Calculated results with some random noise added

[approximate DFT-HSE06] alpha-Al2O3 (space group R-3c, #167), La replacing Al next to a missing O atom: transition level above valence band (0/-1) = 6.8 eV